{"compound": "BaPbAlF₇", "space_group": "P2/c", "system": "T = 300 K", "method": "ML-DFT-r2SCAN", "phonon frequency below which 90% of the heat is carried [1/cm]": 334}
{"compound": "BeP₂", "space_group": "Pna2₁", "system": "T = 300 K", "method": "ML-DFT-r2SCAN", "phonon frequency below which 90% of the heat is carried [1/cm]": 184}